Surrogate-model predictions

At the ML-estimated HSE06 level, Cu replacing a Hf atom next to La on the Zr site in Hf0.5Zr0.5O2 in hafnia's polar orthorhombic form, with Hf and Zr in alternate (001) planes (remark: shallow levels aren't counted) shows a +2/+1 transition level relative to the CBM (downward) of 5.12 eV. At the estimated HSE06 level, Si on O's site next to interstitial Be in α-Al2O3 (remark: shallow levels aren't counted) shows a +4/+2 transition level relative to the CBM (downward) of 5.89 eV. According to ML-predicted HSE06, an interstitial F atom with an empty N lattice site as its nearest neighbour in wurtzite GaN (remark: shallow levels aren't counted) has a charge transition level (+2/0) below the conduction band minimum of 2.01 eV. According to surrogate HSE06, the 1NN complex of a single Fe interstitial with the Cu_i defect in 4H-SiC (remark: shallow levels aren't counted) has a E_C − ε(+1/0) of 0.75 eV.